ML-r²SCAN+rVV10 predicts that I4/mcm Ba3TiS5(001) on C2/m Fe2O3(100) (remark: this method failed a lab check) has a work of separation of 0.87 J/m2.

ML-r²SCAN+rVV10 with HSE06 band edges predicts that the Fd-3m C (100)/P4/nmm BiOF (001) heterointerface has a valence-band offset (film minus the substrate) of 2.08 eV.

ML-DFT (r2SCAN) predicts that Pd3Co3GaMn12La3 in I4/mmm, No. 139 has an E_f of -0.22 eV/atom.

ML-r²SCAN+U predicts that MgCd2Sb2O6 in R-3, No. 148 has a bulk modulus B of 48.0 GPa.

ML-DFT (r2SCAN) gives Sc and Zn on each other's sites in ScTi6Zn6 in P6/mmm (charge: 0) an antisite pair formation energy (nearby sites) of 1.36 eV.

ML-r²SCAN with HSE06 band edges predicts that an Au antisite on the Y site in YAu3O6 in P-1, No. 2 (remark: further charges may be stable) has an acceptor level (0/-1) above Ev of 1.57 eV.

ML-DFT (r2SCAN) predicts that W4S9 in R3m, No. 160 (remark: without LO-TO splitting) has an ω_max(Γ) of 462 cm^-1.

ML-DFT (r2SCAN) gives Ni and Mg on each other's sites in Mg14NiZnO16 in P4/mmm (charge: 0) an antisite pair formation energy (nearby sites) of 0.01 eV.

ML-DFT (r2SCAN) gives K3NaCr2O8 in P-3m1 (remark: without LO-TO splitting) an ω_max(Γ) of 988 cm^-1.

an ML model of a learned potential gives As-Si-Te-Ga glass (27 at.% Si, 26 at.% Te and 13 at.% Ga, balance As) a mass per unit volume of 4.48 g/cm3.

ML-DFT (r2SCAN) gives PbSrSeS in P4/mmm, No. 123 (at T = 300 K) a monoisotopic lattice thermal conductivity of 2.44 W/m-K.

ML-DFT (r2SCAN) gives Li3Ta10Cu2N15 in Pmm2 a modulus of elasticity in shear of 150 GPa.

ML-r²SCAN+rVV10 with HSE06 band edges predicts that Im-3m Nb (100) on P63/mmc InGaO3 (11-20) (remark: this method failed a lab check) has an n-type Schottky barrier of -0.12 eV.

ML-r²SCAN with HSE06 band edges predicts that Nb3Sn on AlN(000-1) (remark: this method failed a lab check) has an n-type Schottky barrier of 2.02 eV.

an ML model of a dielectric-dependent hybrid + SOC gives KTaO3/Ba0.5Pb0.5Sn0.25Ti0.75O3 on LaAl0.75Lu0.25O3(001) (remark: this method failed a lab check) a conduction-band offset (second layer minus the first layer) of -0.16 eV.

ML-hybrid DFT (HSE06) gives Zr4Pt2O in Fd-3m a predicted electronic band gap of 0.00 eV.